Estimates, from a fitted model

# ML-estimated thermal conductivity [W/m·K]
Ag3SiP7: 1.60
SiAg2HgGeTe6: 0.398
Li2Ce4SiTeO12: 1.94
Pr1.12Ir0.98Sb0.864B0.036: 3.08
SmAgSe2: 0.85
Pd5SbP: 17.0
V1.13Se0.34Te1.66: 2.04
K2ReCl5.52I0.48: 0.74
Al5Fe3Te12: 1.73
Ca4SmGa3O10: 2.28
In1.25Ga0.75Te5: 0.492
Ho1.89Ni0.11O3: 5.2
Sr2MgP2: 2.09
Bi5BrO10: 0.88
Be0.05Zn0.95Se: 7.4
SnCu2BeS4: 3.59
Yb1.7Si2Fe0.3O7: 4.51
Al2GePb3SeO10: 1.33
Li0.87Ag0.13InSe2: 2.18
Sr2Li3Ta5Mo3O25: 1.71
CaFe2As1.83P0.17: 2.92
Co11As8: 3.99
Na2YbDyF8: 2.41
W0.8Mo0.2O3: 5.0